Learned estimates of DFT results for materials that may not exist (not first-principles results).

With ML-HSE06 + spin-orbit coupling, we obtain for the In0.1875Ga0.8125As0.9375P0.0625/In0.5Al0.5As heterojunction, strained to InAs (001) (remark: this method failed a lab check) a valence-band edge of In0.1875Ga0.8125As0.9375P0.0625 above that of In0.5Al0.5As of 0.39 eV.
With ML-DFT-r2SCAN, we obtain for rhombohedral B2Ba2MgO6 (R3m) (absolute temperature 300 K) a κ_lat without phonon-isotope scattering of 2.87 W/(m K).
With ML-DFT-r2SCAN, we obtain for tetragonal Cd3O20Sr16Zn (P4_2mc) an incompressibility of 95 GPa.
Calculations on the Ru(0001)/1L α-In2Se3 (tetrahedral In down) contact with ML-r2SCAN+rVV10 with HSE06 band edges (remark: this method failed a lab check) yield a Schottky barrier to the conduction band of 0.15 eV.
Calculations on the (210) face of orthorhombic B4GeS7 (Pmn2_1) (from the bulk band edges) with ML-DFT-r2SCAN yield an E_vac − E_VBM of 5.92 eV.
With ML-r2SCAN+rVV10, we obtain for the cubic GaSb(110)/tetragonal SnO(001) interface (remark: this method failed a lab check) an ideal work of separation of 0.27 J m-2.
With an ML model of a dielectric-dependent hybrid + spin-orbit coupling, we obtain for BaSnO3/LaScO3 on BiAl0.25Sc0.75O3(001) (remark: this method failed a lab check) a valence-band edge of BaSnO3 above that of LaScO3 of -0.75 eV.
Calculations on orthorhombic TcV5 (Cmmm) with ML-DFT-r2SCAN yield a shear modulus μ of 54 GPa.
With ML-DFT-r2SCAN, we obtain for La3RhAl11 (P4/mmm) a Drude plasma energy ħΩ_p of 3.42 eV.
Calculations on monoclinic C16H16Ru2O14Ra2 (C2) with ML-DFT-HSE06 yield a predicted band gap of 4.33 eV.
With ML-DFT-HSE06, we obtain for orthorhombic C40Ge39Ti (Pmm2) a predicted band gap of 2.19 eV.
Calculations on monoclinic CsKNpRbSe4 (P2/m) with ML-r2SCAN+rVV10 yield a predicted band gap of 0.45 eV.